Estimated by a model fitted to DFT

Compound	Symmetry	Case	Theory	Binding energy (positive if they attract) (between neutral defects) [eV]
zinc-blende GaAs	F-43m	I_As-K_i pair	ML-estimated HSE06	0.13